Surrogate-model predictions

zinc-blende ZnSe, Mg_Zn-V_Zn pair by surrogate HSE06 => binding energy (positive if they attract) (between neutral defects) 0.23 eV
monoclinic HfO2, interstitial Ni beside S on the O site by ML-HSE06 => reaction energy gain for S_O(0) + Ni_i(+1) → S_O–Ni_i(+1) 0.52 eV
α-quartz SiO2, As substituting for Si in the first coordination shell of one Hf atom in place of a host Si atom by estimated HSE06 (remark: shallow levels aren't counted) => location of ε(+1/-1) above the valence band edge 4.12 eV
monoclinic ZrO2, Ti occupying one Zr site immediately neighbouring Be substituting for Zr by ML-HSE06 => reaction energy gain for Be_Zr(+2) + Ti_Zr(+1) → Be_Zr–Ti_Zr(+3) 0.19 eV
zincite (ZnO), one Cl atom in place of a host O atom adjacent to interstitial C by surrogate HSE06 => stabilization energy of the pair in Cl_O(+1) + C_i(+2) → Cl_O–C_i(+3) -1.44 eV
bixbyite In2O3 in Ia-3, F on O's site next to O on In's site by estimated HSE06 (remark: shallow levels aren't counted) => transition level above valence band (+2/+1) 1.73 eV
BN in P63/mmc, diffusing Re interstitials in charge state -1, hexagonal by ML-predicted r2SCAN => migration energy 0.85 eV
cubic GaP, Ag at a site normally held by Ga and one N atom in place of a host P atom side by side by ML-HSE06 (remark: shallow levels aren't counted) => CBM-referenced depth of ε(-1/-2) 1.41 eV
zinc-blende GaAs, P_Ga substitution next to Si in place of one Ga atom by ML-estimated HSE06 (remark: shallow levels aren't counted) => depth of the +3/+1 level below the CBM 0.86 eV
diamond, Ge on C's site next to Pt on C's site by ML-estimated HSE06 (remark: shallow levels aren't counted) => energy of the +2/+1 transition below the conduction band bottom 4.81 eV
bulk 2H-MoS2, interstitial Cl next to interstitial Na by ML-estimated HSE06 => reaction energy gain for Cl_i(+1) + Na_i(+1) → Cl_i–Na_i(+2) -0.13 eV
wurtzite GaN in P63mc, first-neighbour pair formed by As occupying one N site and a single Y atom replacing Ga by estimated HSE06 => binding energy of the pair in charge state +2 -0.04 eV
monoclinic Ga2O3, complex of Mn replacing a Ga atom and interstitial C by ML-predicted HSE06 (remark: shallow levels aren't counted) => ε(+3/+2) above the valence band maximum 0.74 eV
4H-SiC, Mo_Si-Cl_i pair by ML-predicted HSE06 (remark: shallow levels aren't counted) => ε(-1/-2) referenced to the valence band edge 3.04 eV
wurtzite BeO in P63mc, Cd on Be's site next to Nb on Be's site by ML-HSE06 (remark: shallow levels aren't counted) => ε(0/-1) above the valence band maximum 7.28 eV
zinc-blende BAs, nearest-neighbour configuration of C on the B sublattice and interstitial Cu by ML-estimated HSE06 (remark: shallow levels aren't counted) => thermodynamic +2/+1 level above the valence band 0.6 eV
Cu2O in Pn-3m, Zn on Cu's site next to interstitial Co by ML-HSE06 => binding energy for all-neutral constituents 0.76 eV
hexagonal La2O3 in P-3m1, La_i defect paired with interstitial Mn at nearest-neighbour distance by ML-estimated HSE06 (remark: shallow levels aren't counted) => ε(0/-2) above the valence band maximum 5.04 eV
Hf0.5Zr0.5O2 in hafnia's polar orthorhombic form, with Hf and Zr in alternate (001) planes, Ca on the Hf site beside Al on the Hf site by ML-predicted HSE06 (remark: shallow levels aren't counted) => position of the +1/0 level above the VBM 0.71 eV
crystalline InGaZnO4, with Ga and Zn ordered in rows, complex of a Sn atom occupying a Ga site and a Sr atom occupying a Zn site by surrogate HSE06 => binding energy for all-neutral constituents 0.01 eV
α-Al2O3, Cu_Al–V_Al pair in the -5 charge state by estimated HSE06 => migration barrier 2.2 eV
Si in Fd-3m, substitutional Br on the Si sublattice diffusing with a Si vacancy in the 0 charge state, diamond-cubic by surrogate r2SCAN => hopping barrier for long-range diffusion 1.79 eV
rhombohedral LiTaO3, interstitially diffusing Co, q = 0 by ML-predicted r2SCAN => migration barrier 0.78 eV
zircon, ZrSiO4, Nb on Si's site next to Zn on Zr's site by surrogate HSE06 => stabilization energy of the pair in Nb_Si(-1) + Zn_Zr(-2) → Nb_Si–Zn_Zr(-3) -0.22 eV
LaAlO3, Ca atom at an interstitial site [+2], rhombohedral by ML-HSE06 => migration barrier 1.42 eV
tetragonal SrTiO3, Be_Ti-Ga_Sr complex by ML-estimated HSE06 => complex binding energy for total charge -1 0.22 eV
Sc2O3 in Ia-3, interstitial Bi diffusion, bixbyite, charge +3 by ML-predicted HSE06 => migration enthalpy 1.93 eV
wurtzite AlN, Y_Al-Na_i complex by surrogate HSE06 => pair binding energy at total charge +1 0.19 eV